Machine-learning estimates, not calculations

* monoclinic HfO2 in P21/c, Ni atom at an interstitial site beside substitutional Cd on the Hf sublattice: ML-predicted HSE06 energy lowering upon pairing, Cd_Hf(-2) + Ni_i(+1) → Cd_Hf–Ni_i(-1) 1.13 eV